# Surrogate-model predictions for possibly hypothetical materials (not first-principles results)

compound  functional  remark  density [g/cm³]
a-Ge0.6Si0.24B0.16O0.66N0.84  ML-r²SCAN+rVV10  a learned potential made the glass  3.84